Estimates, from a fitted model

Table. ML-estimated thermal conductivity [W/(m K)].
Sr$_{0.05}$Eu$_{0.95}$Cu$_{1.76}$As$_{2}$ 7.6
ErH5Se2O8 1.2
Sn$_{2}$PdSe$_{4}$ 1.3
Hf$_{3}$Ir$_{3}$Sb$_{4}$ 3.9
B$_{0.5}$Ga$_{0.5}$P (No. 216) 60
SrFPbBiO$_{3}$ 1.1
Zr$_{5}$Co$_{2}$F$_{24}$ 1.9
Cu$_{3}$TiS$_{3.76}$Se$_{0.24}$ 3.0